Estimates for ideal, clean interfaces

CuZn(110)–zircon-structured HfSiO₄(101) interface / ML-predicted r2SCAN+rVV10 (remark: this method failed a lab check: a work of adhesion's change between two substrates) / interfacial cleavage energy 1.16 J m-2